{"formula": "AgTaN2 (silver tantalum nitride)", "sg": "R-3m, rhombohedral", "case": "(10-14)-oriented surface", "xc": "ML-r2SCAN", "E_vac − E_VBM [eV]": 5.06}
{"formula": "BaIn2As2 (barium indium arsenide)", "sg": "P2_1/m, monoclinic", "case": "(10-1)-oriented surface", "xc": "ML-r²SCAN+rVV10", "E_vac − E_VBM [eV]": 3.56}
{"formula": "Ho3O3(AsO4)", "sg": "C2/m, monoclinic", "case": "(20-1)-oriented surface", "xc": "ML-r2SCAN", "remark": "4f levels left out", "E_vac − E_VBM [eV]": 6.75}
{"formula": "Th(SeO3)2", "sg": "R-3", "case": "(0001) surface", "xc": "ML-r²SCAN+rVV10", "E_vac − E_VBM [eV]": 6.25}
{"formula": "C14H40Si6(100) surface", "sg": "P-1, triclinic", "xc": "ML-r²SCAN+rVV10", "E_vac − E_VBM [eV]": 5.32}
{"formula": "MgW2O7 (magnesium tungsten oxide)", "sg": "P2_1, monoclinic", "case": "(001)-oriented surface", "xc": "ML-r2SCAN", "E_vac − E_VBM [eV]": 8.69}
{"formula": "Sr3Ga2O5Cl2(110) surface", "sg": "P2_12_12_1, orthorhombic", "xc": "ML-r2SCAN", "E_vac − E_VBM [eV]": 5.56}
{"formula": "H2TeCl6(110) surface", "sg": "C2/c, monoclinic", "xc": "ML-r²SCAN+rVV10", "E_vac − E_VBM [eV]": 7.53}
{"formula": "Na8Hg2Sb2S9O10(10-13) surface", "sg": "P3m1, trigonal", "xc": "ML-r2SCAN", "E_vac − E_VBM [eV]": 4.86}
{"formula": "Gd2TaO5 (gadolinium tantalum oxide)", "sg": "C2/m, monoclinic", "case": "(10-1)-oriented surface", "xc": "ML-r2SCAN", "E_vac − E_VBM [eV]": 3.23}
{"formula": "CaTi2CdO6 (calcium titanium cadmium oxide)", "sg": "R-3, rhombohedral", "case": "(0001)-oriented surface", "xc": "ML-r2SCAN", "E_vac − E_VBM [eV]": 5.88}
{"formula": "In2RuO5", "sg": "P1", "case": "(001) surface", "xc": "ML-r2SCAN", "E_vac − E_VBM [eV]": 5.29}
{"formula": "InLaO3 (indium lanthanum oxide)", "sg": "P2_1/c, monoclinic", "case": "(10-1)-oriented surface", "xc": "ML-r2SCAN", "E_vac − E_VBM [eV]": 5.61}
{"formula": "HfSi5N8(130) surface", "sg": "C2/m, monoclinic", "xc": "ML-r2SCAN", "E_vac − E_VBM [eV]": 5.44}
{"formula": "antimony oxybromide(101) surface", "sg": "C2/m, monoclinic", "xc": "ML-r²SCAN+rVV10", "E_vac − E_VBM [eV]": 6.33}
{"formula": "CdMn7In16O32 (cadmium manganese indium oxide)", "sg": "Cm, monoclinic", "case": "(15-1)-oriented surface", "xc": "ML-r²SCAN+U", "E_vac − E_VBM [eV]": 5.03}
{"formula": "InAlS3", "sg": "Cm", "case": "(010) surface", "xc": "ML-r²SCAN+rVV10", "E_vac − E_VBM [eV]": 6.48}
{"formula": "HgCdS2 (mercury cadmium sulfide)", "sg": "P-4m2, tetragonal", "case": "(112)-oriented surface", "xc": "ML-r²SCAN+rVV10", "E_vac − E_VBM [eV]": 6.00}
{"formula": "Sr2Si3O8", "sg": "C2/m", "case": "(100) surface", "xc": "ML-r2SCAN", "E_vac − E_VBM [eV]": 2.85}
{"formula": "K3La2YS6 (potassium lanthanum yttrium sulfide)", "sg": "C2/m, monoclinic", "case": "(001)-oriented surface", "xc": "ML-r²SCAN+rVV10", "E_vac − E_VBM [eV]": 2.78}
{"formula": "potassium tellurate(103) surface", "sg": "I4/mmm, tetragonal", "xc": "ML-r2SCAN", "E_vac − E_VBM [eV]": 5.36}
{"formula": "MgSn(BO3)2", "sg": "R-3", "case": "(01-12) surface", "xc": "ML-r²SCAN+U", "E_vac − E_VBM [eV]": 8.16}
{"formula": "K2MgTe2 (potassium magnesium telluride)", "sg": "P4/nmm, tetragonal", "case": "(112)-oriented surface", "xc": "ML-r²SCAN+rVV10", "E_vac − E_VBM [eV]": 4.26}
{"formula": "CSe2", "sg": "Pnma", "case": "(001) surface", "xc": "ML-r2SCAN", "E_vac − E_VBM [eV]": 5.59}